Estimated by a model fitted to DFT

Compound & Functional & Remark & Work of separation [J m⁻²] \\
\hline
hexagonal Hf$_5$Al$_3$N(10-10)/cubic BaO(100) interface & ML-estimated r2SCAN+rVV10 & this method failed a lab check: work of separation & 1.27 \\
face-centered cubic Pd(111)/tetragonal Nb$_3$B$_2$(111) interface & ML-estimated r2SCAN+rVV10 & - & 4.95 \\
Li(110) deposited on HfC(001) & ML-estimated r2SCAN+rVV10 & this method has passed no lab check, and failed one on pairs that react & 1.75 \\
body-centered cubic Nb(110)/D8m W$_5$Si$_3$(101) interface & ML-estimated r2SCAN+rVV10 & - & 4.52 \\
body-centered cubic V(100)/FeSi-type PdGa(100) interface & ML-estimated r2SCAN+rVV10 & - & 3.51 \\
orthorhombic BaZnOS(110)/cubic ScPtSb(110) interface & ML-estimated r2SCAN+rVV10 & - & 1.45 \\
hexagonal Re(10-11)/fcc Cu(100) interface & ML-estimated r2SCAN+rVV10 & - & 4.21 \\
orthorhombic Cu$_2$GeTe$_3$(101)/hexagonal YGa$_2$(11-20) interface & ML-estimated r2SCAN+rVV10 & - & 1.69 \\
Fm-3m Pt(111) on Pm-3m YbHg(111) & ML-estimated r2SCAN+rVV10 & - & 3.4 \\
cubic Ir(111)/hexagonal close-packed Os(10-11) interface & ML-estimated r2SCAN+rVV10 & - & 6.55 \\
cubic RbH(110)/hexagonal SrAs(10-10) interface & ML-estimated r2SCAN+rVV10 & - & 0.79 \\
Sr(001) on V-ended V2AlC(0001) (211 MAX structure) & ML-estimated r2SCAN+rVV10 & this method has passed no lab check, and failed one on pairs that react & 1.79 \\
Co(0001) on TaB(111) (CrB structure) & ML-estimated r2SCAN+rVV10 & this method has passed no lab check, and failed one on pairs that react & 4.55 \\
NaCl-type TbAs(100)/hexagonal MoC(11-20) interface & ML-estimated r2SCAN+rVV10 & - & 2.28 \\
P213 RhSi(100) on Fd-3m LuRh2(100) & ML-estimated r2SCAN+rVV10 & - & 3.39 \\
hexagonal MnSb(10-11)/orthorhombic Sr$_2$PdO$_3$(001) interface & ML-estimated r2SCAN+rVV10 & this method failed a lab check: work of separation & 1.04 \\
P4132 Ta3Al2C(110) on F-43m SiGe(110) & ML-estimated r2SCAN+rVV10 & this method failed a lab check: work of separation & 3.02 \\
cubic NiAl(110)/cubic LaMg(110) interface & ML-estimated r2SCAN+rVV10 & - & 2.5 \\
hexagonal AuSn(0001)/cubic TiN(100) interface & ML-estimated r2SCAN+rVV10 & - & 1.26 \\
tetragonal Ti$_4$O$_5$(001)/rock-salt NbN(100) interface & ML-estimated r2SCAN+rVV10 & - & 2.13 \\
A15 Nb$_3$Te(111)/body-centered cubic Mo(110) interface & ML-estimated r2SCAN+rVV10 & - & 4.05 \\
P63/mmc Ti3Al(10-10) on F-43m InAs(110) & ML-estimated r2SCAN+rVV10 & this method failed a lab check: work of separation & 2.34 \\
orthorhombic ZnCl$_2$(010)/cubic antiperovskite Na$_3$OCl(110) interface & ML-estimated r2SCAN+rVV10 & - & 1.17 \\
D8m W$_5$Si$_3$(110)/t-HfO$_2$(101) interface & ML-estimated r2SCAN+rVV10 & this method failed a lab check: work of separation & 1.54 \\